Estimated by a model fitted to DFT

ML-estimated HSE06 predicts that Cu on Ga's site next to Se on O's site in β-Ga2O3 in C2/m (remark: shallow levels aren't counted) has a (2+/0) CTL above the VBM of 1.76 eV. surrogate HSE06 gives Ge replacing Zr complexed with an O vacancy (Ge(Zr)–V(O)) in ordered Hf0.5Zr0.5O2 in Pc, #7 (ordered mixed crystal) (remark: shallow levels aren't counted) a (0/-) CTL above the VBM of 4.41 eV. ML-predicted HSE06 predicts that Al replacing Si complexed with Ga replacing Hf (Al(Si)–Ga(Hf)) in HfSiO4 (hafnium(IV) silicate) in I41/amd, #141 (remark: shallow levels aren't counted) has a (0/-) CTL above the VBM of 1.08 eV. ML-estimated HSE06 predicts that In on Ti's site next to Sr on O's site in tetragonal SrTiO3 in I4/mcm (remark: shallow levels aren't counted) has a (3+/+) CTL above the VBM of 2.25 eV. ML-HSE06 predicts that Cl in an interstitial position complexed with O in an interstitial position (Cl(i)–O(i)) in C (carbon) in Fd-3m, #227 (remark: shallow levels aren't counted) has a (0/-) CTL above the VBM of 3.02 eV. ML-predicted HSE06 gives Ge on Al's site next to interstitial Cu in α-Al2O3 in R-3c (remark: shallow levels aren't counted) a (2+/0) CTL above the VBM of 4.87 eV. ML-estimated HSE06 predicts that Cl replacing O complexed with vanadium in an interstitial position in α-beryllium monoxide (remark: shallow levels aren't counted) has a (3+/2+) CTL above the VBM of 3.84 eV. surrogate HSE06 gives Be on Hf's site next to Sr on Hf's site in HfO2 in Pca21 (remark: shallow levels aren't counted) a (0/2-) CTL above the VBM of 1.4 eV.